Machine-learning estimates, not calculations

| Formula | Method | Remark | Work of separation [J/m²] |
|---|---|---|---|
| tetragonal HgCdTe₂ (100) [zincblende (110)] covered by tetragonal MnGa (001) | ML-estimated r2SCAN+rVV10 | this method failed a lab check: work of separation | 1.74 |
| B2 TiRe (110) covered by bcc Cr (110) | ML-estimated r2SCAN+rVV10 | - | 5.23 |
| Zn (0001) deposited on C40-type TaSi₂ (112̄1) | ML-estimated r2SCAN+rVV10 | this method has passed no lab check, and failed one on pairs that react | 2.16 |
| I41md TaAs(101) on Pm-3n V3Ge(111) | ML-estimated r2SCAN+rVV10 | - | 3.89 |
| fcc Pd (111) covered by hexagonal MgB₂ (101̄0) | ML-estimated r2SCAN+rVV10 | - | 4.28 |
| cubic ScSb (100) covered by cubic TiC (100) | ML-estimated r2SCAN+rVV10 | - | 1.5 |
| tetragonal Sr₄P₂O (001) covered by monoclinic Ta₂Te₃ (201̄) | ML-estimated r2SCAN+rVV10 | this method failed a lab check: work of separation | 0.63 |
| hexagonal TaB₂ (101̄1) covered by orthorhombic Pd₃S (110) | ML-estimated r2SCAN+rVV10 | - | 2.58 |
| Ag (001) deposited on MnP-type NiSi (210) | ML-estimated r2SCAN+rVV10 | this method has passed no lab check, and failed one on pairs that react | 2.24 |
| kesterite Cu₂ZnSnS₄ (001) covered by C15 HfMo₂ (100) | ML-estimated r2SCAN+rVV10 | this method failed a lab check: work of separation | 3.88 |
| rhombohedral MoS₂ (0001) covered by monoclinic Nb₆C₅ (021) | ML-estimated r2SCAN+rVV10 | this method failed a lab check: work of separation | 1.06 |
| I4/mcm Ir3Si(101) on Pnnm NiSb2(101) | ML-estimated r2SCAN+rVV10 | - | 2.45 |